ML-r²SCAN with HSE06 band edges gives the Co2Si/ZnS (001) contact (remark: this method failed a lab check) an E_c − E_F at the interface of 1.50 eV. ML-r²SCAN with HSE06 band edges gives Zr2Si on α-Ga2O3(0001) (remark: this method failed a lab check) an E_c − E_F at the interface of 0.01 eV. ML-r²SCAN with HSE06 band edges predicts that the ScSb/6H-SiC (000-1) contact (remark: this method failed a lab check) has an E_c − E_F at the interface of 1.54 eV. ML-r²SCAN with HSE06 band edges gives the InBi/In2AsP (001) contact (remark: this method failed a lab check) an E_c − E_F at the interface of 0.08 eV. ML-r²SCAN with HSE06 band edges predicts that the ErH2/SiGe (001) contact (remark: this method failed a lab check; 4f levels left out) has an E_c − E_F at the interface of 0.33 eV. ML-r²SCAN with HSE06 band edges gives the Fe3Ge/InGaAs2 (110) contact (remark: this method failed a lab check) an E_c − E_F at the interface of -0.13 eV. ML-r²SCAN with HSE06 band edges gives the AuCu/CdTe (001) contact (remark: this method failed a lab check) an E_c − E_F at the interface of 0.39 eV. ML-r²SCAN with HSE06 band edges predicts that the Pd3Sn/AlP (110) contact (remark: this method failed a lab check) has an E_c − E_F at the interface of 0.82 eV. ML-r²SCAN with HSE06 band edges predicts that Zr2Ni on Ge(111) (remark: this method failed a lab check) has an E_c − E_F at the interface of 0.48 eV. ML-r²SCAN with HSE06 band edges gives PtBi2 on 3C-SiC(001) (remark: this method failed a lab check) an E_c − E_F at the interface of 0.71 eV. ML-r²SCAN with HSE06 band edges gives the MnSi/N-terminated diamond (001) contact (remark: this method failed a lab check) an E_c − E_F at the interface of 3.10 eV. ML-r²SCAN with HSE06 band edges predicts that the Zr3In/ZnO (0001) contact (remark: this method failed a lab check) has an E_c − E_F at the interface of -0.35 eV.